Within ML-HSE06 with spin–orbit coupling, the ZnS0.375Se0.3125Te0.3125/In0.1875Al0.0625Ga0.75As0.875Sb0.125 heterojunction on a (110) GaAs substrate (remark: this method failed a lab check) is found to have a VBM of ZnS0.375Se0.3125Te0.3125 relative to In0.1875Al0.0625Ga0.75As0.875Sb0.125 of -0.87 eV.
the Al0.375In0.625As/In0.75Al0.1875Ga0.0625P heterojunction on a (110) InP substrate was studied in ML-HSE06 with spin–orbit coupling (remark: this method failed a lab check), where its VBM of In0.625Al0.375As relative to In0.75Al0.1875Ga0.0625P equals 0.34 eV.
Al0.0625Ga0.9375As/In0.1875Al0.125Ga0.6875As0.8125P0.1875 on GaAs(001) was studied in ML-HSE06 with spin–orbit coupling (remark: this method failed a lab check), where its VBM of Al0.0625Ga0.9375As relative to In0.1875Al0.125Ga0.6875As0.8125P0.1875 equals 0.06 eV.
the Ga0.375In0.625Sb/Mg0.1875Cd0.8125S heterojunction on a (110) AlAs0.5625Sb0.4375 substrate was studied in ML-HSE06 with spin–orbit coupling (remark: this method failed a lab check), where its VBM of In0.625Ga0.375Sb relative to Cd0.8125Mg0.1875S equals 2.54 eV.
Within ML-HSE06 with spin–orbit coupling, In0.6875Ga0.3125As0.3125P0.6875/AlAs0.875P0.125 on GaAs(001) (remark: this method failed a lab check) is found to have a VBM of In0.6875Ga0.3125As0.3125P0.6875 relative to AlAs0.875P0.125 of 0.43 eV.
Within ML-HSE06 with spin–orbit coupling, the Ga0.4375Al0.5625As/In0.125Al0.1875Ga0.6875As heterojunction on a (001) GaAs substrate (remark: this method failed a lab check) is found to have a VBM of Al0.5625Ga0.4375As relative to In0.125Al0.1875Ga0.6875As of -0.27 eV.
MgS0.3125Te0.6875/ZnS0.25Te0.75 on MgS0.3125Te0.6875(110) was studied in ML-HSE06 with spin–orbit coupling (remark: this method failed a lab check), where its VBM of MgS0.3125Te0.6875 relative to ZnS0.25Te0.75 equals -0.76 eV.
Within ML-HSE06 with spin–orbit coupling, the InAs0.1875P0.3125Sb0.5/Ga0.0625In0.9375As heterojunction on a (001) GaSb substrate (remark: this method failed a lab check) is found to have a VBM of InAs0.1875P0.3125Sb0.5 relative to In0.9375Ga0.0625As of 0.36 eV.